Estimates, from a fitted model

For each compound: ML-estimated band gap energy [eV]; ML-estimated thermal conductivity λ [W/(m K)]; ML-estimated highest optical phonon frequency [cm^-1]; ML-estimated melting temperature [kelvin]
NdAg3RuSe5 | 0.71, 0.43, 230, 1173
Y3W(FO2)3 | 4.01, 2.2, 870, 1868
SiTe3As | 0.77, 1.0, 490, 754
K0.03Rb0.97NiBr3 | 2.52, 0.9, 240, 953
Cs4(HfSe5)3 | 1.86, 0.65, 280, 1108
La0.02Ce1.98O3 | 2.50, 3.1, 440, 2512
AgBi0.9La0.1SeO [P4/nmm] | 1.01, 0.56, 410, 1204
MnSe4Cl3O4 | 2.68, 1.6, 730, 603
Ga2SiSnTe6 | 0.91, 0.71, 440, 870
Cs3FeSn3F12 | 3.08, 0.59, 520, 739
Rb3Tb6MgAg3Se13 | 1.78, 0.9, 220, 1448
K3LiCrO5 | 2.26, 1.5, 920, 941
Tm2TaSO6 [Pm-3m] | 3.31, 2.5, 920, 1943
NdYb0.8Sc0.2O3 | 3.87, 2.7, 640, 2470
Bi0.15As1.85S5 | 2.08, 1.6, 480, 535
Ag2Al2TeS3 | 2.88, 0.65, 440, 1233
Cu2.36Ag0.59SbSe4 | 0.37, 1.3, 220, 829
LiSe | 1.48, 1.6, 360, 896
GeSb | 0.63, 18, 210, 716
Zn1.25Cu1.6Sn0.245Ge0.735Se4 | 1.33, 2.3, 270, 1133
RbP4N7 | 4.74, 10, 1300, 1398
Cs2In2Sb2S9 | 2.37, 0.75, 390, 940
Ru0.98Os0.02Sb2 | 0.27, 9, 250, 1430
CaBiSe3 | 0.73, 0.77, 200, 1202